# A fitted model's guesses for materials that may not exist (not calculations)

With ML-r2SCAN and r2SCAN+rVV10, we obtain for diindium pentatelluride (In2Te5) (C2/m) an optical dielectric constant of 12.6. With ML-HSE06, we obtain for Hf2OP2 (P1) an optical dielectric constant of 11.5. With ML-r2SCAN, we obtain for BaSr2Sc6O12 (P21/c) an optical dielectric constant of 4.21. Calculations on ZnTeSe2 (I-43m) with ML-r2SCAN yield an optical dielectric constant of 8.9. With ML-r2SCAN and r2SCAN+rVV10, we obtain for Mg4Hg2Se5S (P2_1/c) an optical dielectric constant of 5.53. With ML-r2SCAN, we obtain for barium magnesium carbonate (BaMg(CO3)2) (R-3) a clamped-ion permittivity ε_∞ computed with the r2SCAN functional of 2.70. With ML-HSE06, we obtain for K2LiCoF6 (Immm) an optical dielectric constant of 2.25. Calculations on Bi2MgTiO6 (R3) with ML-r2SCAN yield an optical dielectric constant of 5.71. Calculations on BeAl15As15Se (Cm) with ML-r2SCAN yield a clamped-ion permittivity ε_∞ computed with the r2SCAN functional of 8.1. With ML-HSE06, we obtain for Ag2SiS3 (Cc) an optical dielectric constant of 5.70. With ML-HSE06, we obtain for CaCl2 (I4cm) an optical dielectric constant of 2.80. With ML-HSE06, we obtain for Sm2GeO5 (C2/c) an optical dielectric constant of 3.33. Calculations on SrMnGe3O9 (P-6c2) with ML-r2SCAN+U and HSE06 yield an optical dielectric constant of 3.41. With ML-HSE06, we obtain for MnGa2F6 (Pnma) an optical dielectric constant of 2.49. Calculations on Tl2BeSnSe4 (I-42m) with ML-r2SCAN yield an optical dielectric constant of 8.7. With ML-r2SCANh, we obtain for Eu3AuO6 (P-1) an optical dielectric constant of 4.81. With ML-r2SCAN, we obtain for Ba3TiO5 (R3c) a clamped-ion permittivity ε_∞ computed with the r2SCAN functional of 3.86. Calculations on KNaHg2Br6 (R-3) with ML-r2SCAN yield a clamped-ion permittivity ε_∞ computed with the r2SCAN functional of 3.35. With ML-HSE06, on the structure from r2SCAN+U, we obtain for FeAsO2Cl (P2_1/m) an optical dielectric constant of 3.95. With ML-r2SCAN and r2SCAN+rVV10, we obtain for CaGa2Te4 (Cccm) an optical dielectric constant of 8.9. With ML-r2SCAN, we obtain for GaSi2BAs2 (F-43m) a clamped-ion permittivity ε_∞ computed with the r2SCAN functional of 11.5. With ML-r2SCAN, we obtain for Cd8Te10Se7S15 (F-43m) a clamped-ion permittivity ε_∞ computed with the r2SCAN functional of 9.7. With ML-HSE06, we obtain for Sr7Tc3PtN3O12 (Cm) an optical dielectric constant of 5.21. Calculations on TlAgBiCl5 (C2/c) with ML-r2SCAN yield a clamped-ion permittivity ε_∞ computed with the r2SCAN functional of 3.85.